Estimates, from a fitted model

For each compound: ML-estimated θ_D [kelvin]; ML-estimated formation enthalpy [eV/atom]; ML-estimated volume per atom [Å³]; ML-estimated incompressibility [gigapascals]; ML-estimated thermal conductivity κ [W/(m K)]
intermetallic Sn₃Rh = 257 -0.36 21.5 102 11.0
cadmium copper sulfide (CdCu₃S₄) = 268 -0.37 18.96 81 12.0
PbPt5P = 188 -0.31 16.17 190 14.4
molybdenum gallium sulfide (Mo₄Ga₂₀.₅₆S₀.₄₄) = 263 -0.16 17.78 85 6.1
LaFePO₀.₉₂F₀.₀₈ = 361 -2.14 16.80 98 3.53
intermetallic GdZnPd = 211 -0.72 19.87 85 15.2
samarium erbium sulfide (SmEr₃S₆) = 279 -2.34 22.6 79 1.51
TlSbH2F10 = 185 -1.99 13.44 16.4 0.90